## Cr2O11Sb2 [Ibca]
ML-r²SCAN+U results
hole eff. mass: 6 m_0

## F8LuSb [P21/m]
ML-r2SCAN results
hole eff. mass: 16 m_0

## C4H5BK2O7 [P-42m]
ML-r²SCAN+rVV10 results
hole eff. mass: 9 m_0

## In7AlP8 [F-43m]
ML-r²SCAN+rVV10 results
hole eff. mass: 0.6 m_0

## Cl6GaTlU [P-31c]
ML-r²SCAN+U+rVV10 results
hole eff. mass: 4 m_0

## Ag3AuIn4Te8 [P1]
ML-HSE06 with spin-orbit coupling where it matters, averaged at 300 K, over all directions results
average hole effective mass (HSE06): 0.4 m_0

## Ag2F6Ir [P-3m1]
ML-r2SCAN results
hole eff. mass: 7 m_0

## C14H12ClIN2O4 [P-1]
ML-r²SCAN+rVV10 results
hole eff. mass: 9 m_0

## SrNiTi4O10 [P4/ncc]
ML-r²SCAN+U results
hole eff. mass: 6 m_0

## Bi2MgO5 [P21/c]
ML-r2SCAN results
hole eff. mass: 5 m_0

## C12H11N3O5 [P21]
ML-r²SCAN+rVV10 results
hole eff. mass: 9 m_0

## K2S5SbV [P21/m]
ML-r²SCAN+rVV10 results
hole eff. mass: 3.1 m_0